Estimated by a model fitted to DFT

surrogate HSE06 predicts that a vacant W site paired with the Se-on-S substitution at nearest-neighbour distance in bulk 2H-WS2 (remark: shallow levels aren't counted) has a position of the -1/-2 level above the VBM of 0.8 eV.